# Surrogate-model predictions for materials that may not exist (not first-principles results)

ML-r2SCAN shifted to the HSE06 gap predicts that K₅RbF₆ [C2/m, monoclinic] has an ideal solar conversion efficiency of a 0.5 micron thick PV cell without phonon-assisted absorption of 0.0 %.

ML-r2SCAN+rVV10 shifted to the HSE06 gap gives Mg₂ZnTe₃ [C2/m, monoclinic] an ideal solar conversion efficiency of a 0.5 micron thick PV cell without phonon-assisted absorption of 8.9 %.